Surrogate-model predictions

| Formula | Space group | Case | Functional | Remark | Result |
|---|---|---|---|---|---|
| rutile TiO2 | P42/mnm | complex of I on the O sublattice and the As-on-Ti substitution at nearest-neighbour separation | ML-HSE06 | shallow levels aren't counted | +4/+2 ionization level above the VBM 0.57 eV |
| monoclinic HfO2 | - | V_Hf vacancy beside the hafnium vacancy | surrogate HSE06 | shallow levels aren't counted | 0/-2 ionization level above the VBM 1.73 eV |
| 4H-SiC | - | single Ta atom replacing Si immediately neighbouring substitutional B on the C site | surrogate HSE06 | shallow levels aren't counted | ε(+1/0) referenced to the valence band edge 0.17 eV |
| zircon-type ZrSiO4 | - | complex of As replacing an O atom and Ta replacing a Zr atom | ML-predicted HSE06 | shallow levels aren't counted | +1/0 level relative to the VBM 2.47 eV |
| zinc-blende ZnTe | - | Sb_Zn-Y_Zn complex | ML-predicted HSE06 | shallow levels aren't counted | +2/+1 level, VBM-referenced 0.96 eV |
| zinc-blende GaAs | - | one Sc atom in place of a host Ga atom and O occupying one As site on neighbouring sites | surrogate HSE06 | shallow levels aren't counted | +1/-1 thermodynamic level (from VBM) 0.89 eV |
| alpha-GaN | - | one F atom in place of a host N atom directly beside Sn on the Ga sublattice | surrogate HSE06 | shallow levels aren't counted | thermodynamic charge transition level (+3/+1) from the valence band 1.44 eV |
| α-quartz GeO2 | - | single Mn interstitial next to substitutional Sc on the Ge site | ML-estimated HSE06 | shallow levels aren't counted | location of ε(+1/0) above the valence band edge 3.7 eV |
| monoclinic ZrO2 | P21/c | chlorine interstitial beside a tungsten atom occupying a zirconium site | ML-HSE06 | shallow levels aren't counted | 0/-1 level, VBM-referenced 3.78 eV |
| bulk hexagonal BN | - | one Cu atom in an interstitial position with Cu at an interstitial site as its nearest neighbour | surrogate HSE06 | shallow levels aren't counted | +2/+1 level, VBM-referenced 2.76 eV |
| β-Ga2O3 | C2/m | Ge on Ga's site next to interstitial Cr | ML-predicted HSE06 | shallow levels aren't counted | +2/+1 ionization level above the VBM 3.28 eV |
| rock-salt MgO | - | complex of Ba occupying one Mg site and Ga occupying one O site at nearest-neighbour separation | surrogate HSE06 | shallow levels aren't counted | E(+3/+1) − E_VBM 2.49 eV |